formula	space group	method	predicted band gap [eV]
HfCs₂I₄Cl₂	I4/mmm	ML-HSE	3.17
Zn₄Pd₃Sc₂	C2/m	ML-HSE	0.00
Al3Fe3Te10	I4/m	ML-GW (G₀W₀@HSE06)	0.73
BiAl₁₆Ga₁₆As₃₁	Fmm2	ML-HSE	1.56
Lu₂SrH₄O₂	P-3m1	ML-HSE	2.34
NaCaMnBrCl4	Cm	ML-HSE	5.46
SnAgTl₃ScTe₆	P1	ML-HSE	0.00
MnCuAs₂O₆	C2	ML-HSE	1.67
LaB₉N	P-1	ML-HSE	0.05
Te4PdPt4Au3	R3m	ML-G0W0 with spin-orbit coupling	0.30
NaAlSeS	C2/m	ML-HSE	3.82
Ac32H28MnO10	P-1	ML-HSE	0.00
SnLu₂O₄Se	R-3m	ML-DD-r2SCANH with spin-orbit coupling	2.50
Ca₃F₈·12H₂O	P-1	ML-HSE	7.55
SnRbKTe₂S	C2/m	ML-HSE	2.09
Ga₂Ca₂GeSe₆	Cmc2₁	ML-HSE	1.96